Machine-learning estimates, not calculations

Mn substituting for Ga and Mn on the Ga sublattice on neighbouring sites in wurtzite GaN [P63mc] was studied in surrogate HSE06, where its binding energy at E_F = mid-gap equals 0.56 eV.